ML estimates for real and hypothetical materials:

ML-r²SCAN+rVV10 predicts that a La(001)/rock salt-structured KBr(001) stack (remark: this method failed a lab check) has a work of separation of 0.4 J/m².

ML-r²SCAN predicts that a Mg2La/diamond(111) stack has an interface energy of 2.6 J/m².

ML-r²SCAN+rVV10 with HSE06 band edges gives antisite Se on the S sublattice in ordered GeSe1.5S0.5 in P3m1, No. 156 (in the growth that favours it most) (remark: further charges may be stable) a formation energy with Fermi level in mid gap of -0.1 eV.

ML-r²SCAN gives L21 Ni2ScAl a shear modulus of 64 GPa.

an ML model of a dielectric-dependent hybrid+SOC gives β-Al1.25Ga0.75O3/β-Al0.75Ga1.25O3 on β-Al0.5In0.25Ga1.25O3(001) (remark: this method failed a lab check) an electron barrier from the first layer into the second of -0.5 eV.

ML-RPBE gives the (100) surface of Ga2Cu2Zn3Sn in I-42d, No. 122 an adsorption energy of O by RPBE of 0.2 eV.

ML-r²SCAN predicts that TiCrAs2P2Rh8 in P42/mnm, No. 136 has a predicted band gap of 0.0 eV.

ML-r²SCAN predicts that FeNi4Rh in Amm2, No. 38 has a plasma frequency of 5.3 eV.